Machine-learning estimates, not calculations

Within ML-predicted r²SCAN+rVV10, Pm-3m ScPd3(100) on C2/m Al2O3(100) (remark: this method failed a lab check: work of separation) is found to have a work per unit area to separate the interface into two free surfaces of 1.2 J/m². Within ML-predicted r²SCAN+rVV10, WC-type ZrTe(11-20) on trigonal CaMg₂As₂(10-11) (remark: this method failed a lab check: work of separation) is found to have a work per unit area to separate the interface into two free surfaces of 0.8 J/m². Cmcm YGe3(010) on Fm-3m ScSe(100) was studied in ML-predicted r²SCAN+rVV10, where its work per unit area to separate the interface into two free surfaces equals 2.3 J/m². Within ML-predicted r²SCAN+rVV10, cubic Cu₃Au(110) on trigonal Ni₂In₃(10-10) is found to have a work per unit area to separate the interface into two free surfaces of 2.9 J/m².